Source of all values: a machine-learned model estimating the named method's output, not calculations or measurements. Some random noise has been added.

The relaxed separation work (lower of the values for leaving the impurity on the film or on the substrate) that ML-r²SCAN+rVV10 assigns to the Ag (001)/rutile-structured SnO2 (101) interface after the addition of Cr at 0.65 monolayer coverage (remark: this method failed a lab check: a work of adhesion's change between two substrates) is about 1.45 J m⁻².
Our ML-r²SCAN+rVV10 estimate of the interfacial work of separation (both surfaces relaxed, impurity retained by the one that binds it more strongly) for the Pt (001)/sinoite-structured Si2N2O (110) stack with 6.9e14 Cl atoms per square centimetre between the layers (remark: this method failed its lab check) is 0.55 J m⁻².
According to ML-r2SCAN, the work of separation (relaxed, with the impurity staying on whichever surface gives the lower energy) for Ir (111) on GeO2 (0001) (quartz type) with H at 0.77 monolayer coverage trapped beneath the film (remark: not checked against measurements) equals 0.2 J m⁻².
With ML-r²SCAN+rVV10, the interfacial work of separation for Cr (110) bonded to orthorhombic perovskite-structured LaScO3 (100) with a sheet density of 8.7e14 C atoms per cm² in between (remark: this method failed a lab check: a work of adhesion's change between two substrates) is about 1.22 J m⁻².
